ML-r²SCAN gives TbTa3Ga7 [Pnma] a lowest plasmon excitation energy of 17 eV.
ML-r²SCAN predicts that AsOsSnVY [P6̄2m] has a lowest plasmon excitation energy of 17 eV.
ML-r²SCAN gives InPdTi [P6̄2c] a lowest plasmon excitation energy of 12 eV.
ML-r²SCAN predicts that CaHf₄Os₆Y [P4/mmm] has a lowest plasmon excitation energy of 14 eV.
ML-r²SCAN predicts that Rh₂SnV [P4/mmm] has a lowest plasmon excitation energy of 15 eV.
ML-r²SCAN predicts that Cu₆RhTm₂ [Pbam] has a lowest plasmon excitation energy of 12 eV.
ML-r²SCAN predicts that WV2Mn3 [P4/mmm] has a lowest plasmon excitation energy of 17 eV.
ML-r²SCAN gives Sc5In2Ag5 [Pbam] a lowest plasmon excitation energy of 12 eV.
ML-r²SCAN gives Bi₂FeTa₂ [Immm] a lowest plasmon excitation energy of 17 eV.
ML-r²SCAN predicts that CuIrZr [Pnma] has a lowest plasmon excitation energy of 15 eV.
ML-r²SCAN gives Cu₅Rh₃Si₂Sn₂ [Pmm2] a lowest plasmon excitation energy of 17 eV.
ML-r2SCAN+rVV10 predicts that BaTc3S3 [P63/m] has a lowest plasmon excitation energy of 2 eV.
ML-r2SCAN+rVV10 gives AsLa₆P₅ [C2/m] a lowest plasmon excitation energy of 9 eV.
ML-r²SCAN predicts that Fe₄GaZn₅ [C2/m] has a lowest plasmon excitation energy of 15 eV.
ML-r²SCAN predicts that Sb₂Si₁₀Y₁₅Zn₃ [Pnma] has a lowest plasmon excitation energy of 15 eV.
ML-r²SCAN predicts that BaLi₂Sn₇Ta₆Tm [P6̄] has a lowest plasmon excitation energy of 15 eV.
ML-r²SCAN gives Y6Au5Sn [Cmmm] a lowest plasmon excitation energy of 12 eV.
ML-r²SCAN predicts that As₂PdTi₆ [P6̄2m] has a lowest plasmon excitation energy of 18 eV.
ML-r²SCAN gives Al₅Cu₂Rh₅V₅Zn₃ [R3̄m] a lowest plasmon excitation energy of 18 eV.
ML-r²SCAN gives Ga₁₆Rh₇Y₆ [Fm3̄m] a lowest plasmon excitation energy of 15 eV.
ML-r²SCAN predicts that ScIn5Si [P4/mmm] has a lowest plasmon excitation energy of 12 eV.
ML-r²SCAN predicts that TaCoAuZn [F-43m] has a lowest plasmon excitation energy of 15 eV.
ML-r2SCAN+rVV10 predicts that As₃Bi₈Na₃Ni₄Sr₄ [I4mm] has a lowest plasmon excitation energy of 13 eV.
ML-r2SCAN+rVV10 predicts that Nb₂O₄PtSe₂ [C2/m] has a lowest plasmon excitation energy of 11 eV.
ML-r²SCAN gives Rh₄YZn₈ [P6̄m2] a lowest plasmon excitation energy of 13 eV.
ML-r²SCAN predicts that Al₇La₃Pt₄ [C2/m] has a lowest plasmon excitation energy of 14 eV.
ML-r²SCAN gives AgBa₆Pd₂ [C2/m] a lowest plasmon excitation energy of 6 eV.
ML-r²SCAN predicts that Nb₅Rh₆Sn [Cmmm] has a lowest plasmon excitation energy of 14 eV.
ML-r²SCAN gives MoTa₃Zn₈ [P3m1] a lowest plasmon excitation energy of 17 eV.
ML-r²SCAN gives MgTi₄Zr₅ [P4/mmm] a lowest plasmon excitation energy of 15 eV.
ML-r²SCAN gives Ag₅Mo₆Nb₆S₁₆Se₆ [P1̄] a lowest plasmon excitation energy of 20 eV.
ML-r²SCAN predicts that Re2OsIr [Pmm2] has a lowest plasmon excitation energy of 14 eV.